# Estimates from a network trained on simulations for real and hypothetical materials

ML-r2SCAN with HSE06 band edges run on orthorhombic CdCsAs3O9 [Pnma], antisite cesium on the cadmium sublattice (Cs(Cd)) (remark: further charges may be stable) finished: transition level above valence band (0/-1) = 1.56 eV
ML-r2SCAN+rVV10 with HSE06 band edges run on P6/mmm VB2(10-12) on Fm-3m Na2Se(111) (remark: this method failed a lab check) finished: electron barrier = 0.17 eV
ML-HSE06 run on trigonal ZnS [P3m1], scandium atom occupying a zinc lattice site (Sc(Zn)) (remark: further charges may be stable) finished: transition level above valence band (+1/0) = 3.13 eV
ML-r2SCAN run on rhombohedral BaK7Cs3Sb4 [R3m] finished: shear modulus = 6.8 GPa
ML-r2SCAN run on Li2Mo2O7 [C2/m], (110) surface finished: ionization energy = 8.23 eV
ML-r2SCAN run on tetragonal NiCo [P4/mmm] (remark: without LO-TO splitting) finished: top optical phonon = 276 cm-1
ML-r2SCAN run on Al0.6Si0.3La0.1O1.65 glass (remark: a learned potential made the glass) finished: predicted gap with tail states = 4.25 eV
ML-r2SCAN+rVV10 with HSE06 band edges run on ZrO2(101) (tetragonal zirconia structure) with a Sc(0001) overlayer finished: electron barrier = 0.96 eV
ML-r2SCAN run on monoclinic Zn4MoTi [Cm] finished: energy of formation = -0.13 eV/atom
ML-r2SCAN+rVV10 run on KFrSn2As2 [P3m1] finished: energy of formation = -0.46 eV/atom
an ML model of the study of adsorption in HSE06+D4 (starting from r2SCAN's structures) run on hexagonal Ga3LaHo2(10-12) surface [P6_3/mmc] finished: adsorption energy of CO by HSE06+D4 = -2.11 eV
ML-r2SCAN run on monoclinic MnWY2Si2C [Cm] (remark: without LO-TO splitting) finished: top optical phonon = 757 cm-1
ML-r2SCAN+rVV10 with HSE06 band edges run on CsPbF3(100) with an Ir2P(110) overlayer (remark: this method failed a lab check) finished: electron barrier = 2.04 eV
ML-r2SCAN with HSE06's shift run on Ta0.51Ti0.25Zr0.14Sr0.1O2.155 glass (remark: a learned potential made the glass; this method failed a lab check) finished: predicted Tauc gap = 4.41 eV
ML-r2SCAN run on tetragonal IrAg2InMg3 [I4/mmm] finished: plasma frequency = 5.83 eV
ML-r2SCAN+rVV10 run on orthorhombic Al2EuSe4 [Cccm] (remark: without LO-TO splitting) finished: top optical phonon = 441 cm-1
an ML model of a learned potential run on amorphous Al67Sr33 oxide finished: density = 3.44 g/cm³
ML-r2SCAN with HSE06's shift run on Si0.29Al0.26Ti0.26Y0.19O1.775 glass (remark: a learned potential made the glass; this method failed a lab check) finished: predicted Tauc gap = 4.52 eV
ML-HSE06 with spin–orbit coupling run on GaAs1−xSbx (x = 0.625)/InxAl1−xP (x = 0.875) interface on a (001) InAs substrate (remark: this method failed a lab check) finished: electron barrier from the first layer into the second = 0.09 eV
ML-r2SCAN+D3 run on Ga0.08Ge0.04S0.88 glass (remark: a learned potential made the glass) finished: formation energy = -0.09 eV/atom
ML-r2SCAN with HSE06 band edges run on triclinic Mo2RuSe4 [P-1], chlorine atom occupying a selenium lattice site (Cl(Se)), defect formation energy minimized over growth conditions (remark: further charges may be stable) finished: formation energy with Fermi level in mid gap = 0.47 eV
ML-r2SCAN+rVV10 with HSE06 band edges run on monoclinic Si16H6O8Pb2 [C2/m], vacancy on the silicon sublattice (V(Si)) (remark: further charges may be stable) finished: transition level above valence band (0/-1) = 1.13 eV
an ML model of a dielectric-dependent hybrid with spin–orbit coupling run on K0.5Ag0.5TaO3/Ba0.5Ca0.5Zr0.25Hf0.75O3 on SrTiO3(001) (remark: this method failed a lab check) finished: hole barrier from the first layer into the second = 0.58 eV
ML-r2SCAN run on trigonal Cu4SrO3 [P3_2] finished: shear modulus = 16.0 GPa